Estimates from a network trained on simulations for materials that may not exist.

crystal & space group & method & DOS effective mass m*_DOS (holes) [m0] \\
\hline
Nd2Zr2O5S2 & I4/mmm & ML-r2SCAN+rVV10 & 2.18 \\